{"compound": "orthorhombic Ba4MgSn3", "space_group": "Pmm2", "method": "ML-PBEsol", "G [GPa]": 15.2}
{"compound": "tetragonal ordered NaMg0.75Cd0.25GeGaS4", "space_group": "I-4", "method": "ML-r2SCAN", "incompressibility [GPa]": 38.4}
{"compound": "tetragonal ordered Cd0.2Zn0.8Se", "space_group": "I-4m2", "system": "Mg atom occupying a Cd lattice site", "method": "ML-r2SCAN with HSE06 band edges", "remark": "further charges may be stable", "(0/1-) thermodynamic transition level above the valence band edge [eV]": 2.58}
{"compound": "SnSe(010) (Cmcm)/ZrSi2(010) junction", "method": "ML-r2SCAN+rVV10", "remark": "this method failed a lab check", "ideal work of separation [J/m2]": 1.60}